Estimates, from a fitted model

For each compound: ML-estimated volume per atom [Å³ per atom]; ML-estimated total thermal conductivity [W m⁻¹ K⁻¹]; ML-estimated incompressibility [GPa]
ZnAsSe3: 24.2, 1.29, 32
ErCoTe2IO6: 17.48, 1.41, 47
Ba2MnSe3F2 [Pnma]: 23.8, 1.70, 44
BiH4C6ClO2 [C2/c]: 13.00, 1.61, 16
FeGa13 [C2/m]: 17.39, 26.4, 72
BSb0.8H6C6I0.2O2: 12.08, 2.29, 13
YbH11Br2O6: 11.10, 2.15, 25
LaP3H8O7: 11.89, 1.80, 25
SiAgHg2: 20.1, 24.2, 66
Nd0.18Sm2.82ReO8: 13.26, 1.82, 150
CaLa2B2O7: 12.73, 2.52, 120
Tl3.2Bi0.8C3: 20.2, 9.9, 60
Cd2Hg3Br7: 30.9, 0.367, 19
YGaS3: 22.7, 2.02, 55
Cs2As7H5O14: 15.71, 1.49, 19
Sr2VH4F13: 11.81, 1.33, 33
Cs2LaO3 [Cmc21]: 23.9, 1.12, 43
PbIrF6: 14.23, 1.45, 35
TlMnF2C3O7: 13.29, 1.40, 39
CrAu2P2H6O12: 11.28, 2.14, 35
Yb3Ni4: 17.21, 14.8, 90
Eu9P2ClO18: 14.09, 3.02, 130
CaLi9Al15O30C: 9.71, 3.88, 120
TiH7C6NCl4: 14.06, 2.16, 10